Learned estimates of DFT results for real and hypothetical materials (not first-principles results).

| Crystal | Space group | Case | Functional | Remark | IP [eV] |
|---|---|---|---|---|---|
| Cs2AgHoBr6 | I4/m | (101) surface | ML-DFT (r2SCAN) | 4f levels left out | 6.16 |
| (110)-oriented orthorhombic Mg5VN5 surface | Pbcm | - | ML-DFT (r2SCAN) | - | 3.65 |
| (100)-oriented cubic MoSeBr surface | F-43m | - | ML-DFT (r2SCAN) | - | 5.12 |
| triclinic K2Te (potassium telluride) | P1 | (211) slab | ML-r²SCAN+rVV10 | - | 3.47 |
| (10-14)-oriented rhombohedral ZnTiGe3O9 surface | R-3 | - | ML-DFT (r2SCAN) | - | 7.57 |
| CuHgSi3As5 | C2 | (001) surface | ML-DFT (r2SCAN) | - | 4.76 |
| (101)-oriented tetragonal TlSb4F13 surface | I-4 | - | ML-DFT (r2SCAN) | - | 7.50 |
| (11-1)-oriented monoclinic TlMgAl5O10 surface | P2_1/c | - | ML-DFT (r2SCAN) | - | 6.58 |
| (-121)-oriented triclinic AgH3C5O3S surface | P-1 | - | ML-DFT (r2SCAN) | - | 6.01 |
| (001)-oriented tetragonal LiCu5Ta2Te8 surface | P-4m2 | - | ML-DFT (r2SCAN) | - | 4.19 |
| CaUCd6O10 | Cm | (010) surface | ML-DFT (r2SCAN) | - | 5.36 |
| Ba2BiGaO5 | Ima2 | (010) surface | ML-DFT (r2SCAN) | - | 5.17 |
| (001)-oriented tetragonal LiTlCa2O4 surface | I4/mmm | - | ML-DFT (r2SCAN) | - | 4.52 |
| (001)-oriented monoclinic SrAcFeTaO6 surface | P2_1 | - | ML-r²SCAN+U+rVV10 | - | 2.96 |
| (110)-oriented tetragonal Mo2WO6 surface | P4_2/mnm | - | ML-DFT (r2SCAN) | - | 5.08 |
| Cd5SnV12O36 | C2/m | (20-3) surface | ML-DFT (r2SCAN) | - | 6.46 |